Crystal  Space group  Functional  Effective mass of electrons [m0]
Rb₆SbAsF₁₆  P-4m2  ML-DFT (r2SCAN)  1.50
CsK₂NaSe₂  P3  ML-r²SCAN+rVV10  0.30
YMnInO₅  P2₁/c  ML-r²SCAN+U  2.19
Lu₂SrMnO₆  P2₁/c  ML-r²SCAN+U, without spin-orbit coupling, over all directions  2.75